- Pm-3m SrHg(100) on P63/mmc MoSe2(0001): ML-r2SCAN+rVV10 with HSE06 band edges (remark: this method failed a lab check) electron barrier 0.41 eV